| Compound | Symmetry | Case | Method | Remark | Result |
|---|---|---|---|---|---|
| Fd-3m SrPd2(111) on Pnma TcP3(100) | - | - | ML-r2SCAN+rVV10 | this method failed a lab check | ideal work of separation (W_sep) 2.06 J/m2 |
| CaAsS4 | C2/m | - | ML-HSE06 | - | estimated band gap E_g 1.58 eV |
| Ce(111) on C-ended MoC(0001) (tungsten carbide structure) | - | - | ML-r2SCAN+rVV10 | this method failed a lab check | separation work 5.78 J/m2 |
| Be(NO3)F | P212121 | O vacancy, in the growth that favours it most | ML-r2SCAN with HSE06 band edges | further charges may be stable | defect formation energy at mid-gap 1.66 eV |
| BaMo on amorphous HfO2 with 4.5 O/nm² between them | - | - | ML-r2SCAN | a learned potential made the glass | rigid work of separation 2.56 J/m2 |
| Si9Ge3P16 | P622 | - | ML-PBEsol | - | low-frequency dielectric constant 12.6 |
| Mg2GeSiN4 | I-4 | - | ML-r2SCAN | without LO-TO splitting | highest Γ-point phonon frequency 836 1/cm |
| amorphous Si80Zr13B7 oxide | - | - | ML-r2SCAN+rVV10 | a learned potential made the glass | Young's modulus of elasticity 62 GPa |
| La2Zr2O7 | Pcca | - | ML-r2SCAN | - | mean κ_lat at 300 K with no phonon–isotope scattering (r2SCAN phonon BTE) 1.97 W/m-K |
| CaFe2O4-type SrY2O4(001)/cubic InSb(100) | - | - | ML-r2SCAN+rVV10 with HSE06 band edges | - | VBM of the film relative to the substrate -3.21 eV |
| FeSi4Zn | P2/m | - | ML-r2SCAN | - | plasma energy ħω_p 3.09 eV |
| Al0.5625Ga0.4375As0.0625P0.9375/AlAs1−xPx (x = 0.9375) heterojunction grown on InP(001) | - | - | ML-HSE06 + SOC | this method failed a lab check | VBM of the first layer relative to the second layer 0.25 eV |
| ZnTe(110) contacted by TiAl2 | - | - | ML-r2SCAN with HSE06 band edges | this method failed a lab check | φ_Bn 1.01 eV |
| film of crystalline Sc on a-ZrO2 | - | - | ML-r2SCAN | a learned potential made the glass; this method failed a lab check | effective workfunction Φ_eff 3.49 eV |
| Ni2V2O7 | P-3 | vanadium vacancy (Vac(V)) | ML-HSE06 | further charges may be stable | ε(+/0) − E_v 1.48 eV |
| Al2Pd3N8O26 | Cmmm | - | ML-r2SCAN+rVV10 | - | m_e* 10.5 m_e |
| K0.5Na0.5Ta0.5Nb0.5O3/KxAg1−xNbO3 (x = 0.5) heterojunction grown on NdScO3(001) | - | - | an ML model of a dielectric-dependent hybrid + SOC | this method failed a lab check | CBM of the second layer relative to the first layer -0.33 eV |
| Ba2SnGeTe5 | I4mm | - | ML-r2SCAN+rVV10 | - | formation energy from the elements -0.98 eV atom⁻¹ |
| In0.125Ga0.875As0.9375Sb0.0625/GaAs1−xPx (x = 0.375) heterojunction grown on GaAs(110) | - | - | ML-HSE06 + SOC | this method failed a lab check | VBM of the first layer relative to the second layer 0.31 eV |
| WNb2Se6 | C2/m | (131) surface | ML-r2SCAN+D4 | - | vacuum work function 5.12 eV |
| Ra2CrTaO6 | Fm-3m | - | ML-r2SCAN+U | - | hole effective mass m_h* 3.5 m_e |
| TaI4 (510) surface | C2/m | from the bulk band edges | ML-r2SCAN+rVV10 | - | ionization potential (IP) 5.68 eV |
| FrIOF4 | Pnma | - | ML-DD-r2SCANH with spin-orbit coupling | - | estimated band gap E_g 9.18 eV |
| La6Ti24N11O7 | P-6m2 | - | ML-r2SCAN | - | plasma energy ħω_p 2.14 eV |